Estimates from a network trained on simulations (not first-principles results).

Within ML-r²SCAN with HSE06 band edges, a Mg atom occupying a Cu lattice site (Mg_Cu) in tetragonal Cs₂Cu₂MoS₂O₁₃ (#136) (remark: further charges may be stable) is found to have a transition level above valence band (+1/0) of 0.71 eV.
A (110)-oriented surface of monoclinic Hf₂TiTcO₆ (#7) was studied in ML-r²SCAN+U, where its surface energy equals 1.52 J/m2.
Within ML-r²SCAN, NaSrPt2Ga4 (Amm2) is found to have a plasma frequency of 4.74 eV.
Within ML-r²SCAN, orthorhombic CaLu₅Sc₅SiO₁₈ (#26) is found to have a mean electron mass of 3.0 m_e.
Ba8Hf3Ta4O24 (I4/mmm) was studied in ML-HSE, where its estimated band gap equals 4.35 eV.
A (100)-oriented surface of monoclinic Zn₅Cr₂W₃O₂₀ (#8) was studied in ML-r²SCAN, where its surface energy equals 0.47 J/m2.
Within ML-DD-RSH-CAM, an Y atom occupying a Ca lattice site (Y_Ca) in orthorhombic Ca₂CeO₄ (#62) (remark: further charges may be stable) is found to have a transition level above valence band (+1/0) of 4.04 eV.
Within ML-r²SCAN, a (110)-oriented surface of tetragonal TiFe₂N (#119) is found to have a surface energy of 1.95 J/m2.
Within ML-DD-RSH-CAM with spin-orbit coupling, Cs4B9S9 (P-1) is found to have an estimated band gap of 5.45 eV.
Within ML-r²SCAN+rVV10, the TbAs(100) (Fm3̄m)/Mo(100) (Im3̄m) interface (remark: this method failed a lab check) is found to have a work of separation of 2.65 J/m².
Within ML-r²SCAN with hybrid band edges, a-Al₀.₇Y₀.₃O₁.₀₉N₀.₂₇/4H-SiC (remark: a learned potential made the glass; this method failed a lab check) is found to have an electron barrier of 0.59 eV.
NbPtAl (F-43m) was studied in ML-HSE, where its electronic permittivity equals 21.5.
Within ML-r²SCAN+rVV10, amorphous Ti64Ge36 oxide (remark: a learned potential made the glass) is found to have a Young's modulus of 90 GPa.
the W(110) (Im3̄m)/SiSe₂(110) (Ibam) interface was studied in ML-r²SCAN+rVV10 (remark: this method failed a lab check), where its work of separation equals 1.51 J/m².
Within ML-r²SCAN+rVV10, the MgPd(110) (Pm3̄m)/PbBr₂(001) (Pnma) interface (remark: this method failed a lab check) is found to have a work of separation of 0.69 J/m².
the Sn(101) (I4₁/amd)/ZnS(110) (F4̄3m) contact was studied in ML-r²SCAN+rVV10 with HSE06 band edges (remark: this method failed a lab check), where its electron barrier equals 1.60 eV.
Within ML-r²SCAN, the (201) surface of Pd9InGa2 (P4/mmm) is found to have a surface energy of 1.37 J/m2.
Within ML-r²SCAN+rVV10, tetragonal BaGa₂MnS₅ (#140) is found to have a mean electron mass of 0.63 m_e.
Within ML-HSE06 with spin–orbit coupling, the interface of SiGe (81.25% Ge) with Si₀.₆₈₇₅Ge₀.₂₈₁₂₅Sn₀.₀₃₁₂₅ (substrate: GaAs(001)) (remark: this method failed a lab check) is found to have an electron barrier from the first layer into the second of -0.43 eV.
Within ML-r²SCAN, amorphous Si48K23B16P13 oxide (remark: a learned potential made the glass) is found to have a static dielectric constant of 5.02.
tetragonal HfAg₁₂Se₃N₄ (#124) was studied in ML-r²SCAN, where its phonon-limited resistivity at 300 K equals 56 μΩ cm.
Within ML-HSE, interstitial Ta in YTaO4 (I41/a) (remark: further charges may be stable) is found to have a transition level above valence band (0/-1) of 5.05 eV.
Within ML-HSE06 with spin–orbit coupling, the interface of InGaAs (37.5% In) with In₀.₁₂₅Al₀.₀₆₂₅Ga₀.₈₁₂₅As (substrate: InP(001)) (remark: this method failed a lab check) is found to have an electron barrier from the first layer into the second of 0.17 eV.
Within ML-r²SCAN+rVV10 with HSE06 band edges, a Rh atom occupying a Mg lattice site (Rh_Mg) in tetragonal MgHgTe₂ (#122) (in the growth that favours it most) (remark: further charges may be stable) is found to have a formation energy with Fermi level in mid gap of 1.58 eV.